Estimates, from a fitted model

For each compound: ML-estimated Young's modulus [GPa]; ML-estimated coefficient of thermal conductivity [W/(m K)]; ML-estimated polycrystalline bulk modulus [gigapascals]; ML-estimated Debye temperature [K]; ML-estimated shear modulus G [GPa]
MnTl | 66 12 48 183 25.7
Fe0.88Co0.12B | 330 15 240 707 133
Fe3.8Ge0.2N0.95 | 150 7.9 160 342 53
H4SeI2O4 | 19 1.1 15 174 7.4
CaZnSi | 100 4.1 60 400 42.4
BaPrCuTe₃ | 50 0.9 38 178 19.4
Zr₀.₇₉Ni₂Ge₂.₂₁ | 160 17 150 368 59
AlC₄N₃ | 34 13 27 361 13.6
TaIrO₄ | 240 11 260 422 92
CrVS₄ | 73 5.4 44 332 30.4
HfO | 310 13 230 419 132
Ti0.05V0.95C | 440 31 280 921 197
FeMnS | 130 3.7 80 375 53
BaSn₂TeO₈ | 110 3.9 90 350 42.8
Pt₀.₈₉Ba₀.₁₁ | 170 24 190 225 63
K₂PH₅S₆ | 16 0.9 12 215 6.1